Estimated by a model fitted to DFT

P-6m2 TaN(10-10) on Pnma BaH2(100) / ML-predicted r2SCAN+rVV10 (remark: this method failed a lab check: work of separation) / separation work: 1.29 J m-2
cubic BaNbO3(100)/rhombohedral RbHoS2(0001) stack / ML-predicted r2SCAN+rVV10 (remark: this method failed a lab check: work of separation) / separation work: 0.49 J m-2